Surrogate-model predictions

formula & system & method & remark & result \\
\hline
zinc-blende GaSb & Zr interstitial, q = +1 & ML-r2SCAN & - & rate-limiting migration barrier 1.66 eV \\
rock-salt MgO & empty O lattice site and interstitial Cl side by side & estimated HSE06 & - & complex binding energy for total charge +2 1.13 eV \\
4H-SiC & bismuth-on-silicon substitution next to a vanadium-on-carbon substitution & ML-predicted HSE06 & shallow levels aren't counted & transition level ε(-2/-1) measured down from the CBM 0.05 eV \\
zinc-blende InP & Nb_In substitution beside C substituting for P & ML-predicted HSE06 & - & pair binding energy at total charge 0 0.46 eV \\
α-quartz SiO2 & N_i interstitial beside a vacancy on the oxygen site & ML-predicted HSE06 & - & defect-pair binding energy for v_O(0) + N_i(-1) → v_O–N_i(-1) 0.76 eV \\
ferroelectric orthorhombic hafnia & vanadium in an interstitial position next to Ag incorporated on the Hf sublattice & ML-predicted DFT-HSE06 & - & Eb for Ag(Hf)³⁻ + vanadium(i)⁺ → (Ag(Hf)–vanadium(i))²⁻ (positive means attraction) 1.37 eV \\
corundum (Al2O3) & Si occupying one O site paired with the C_Al substitutional defect at nearest-neighbour distance & surrogate HSE06 & - & binding energy of the -1 complex 5.15 eV \\
bixbyite In2O3 & first-neighbour pair formed by Ti at a site normally held by In and one Ag atom in place of a host In atom & ML-estimated HSE06 & shallow levels aren't counted & position of the 0/-1 level above the VBM 1.12 eV \\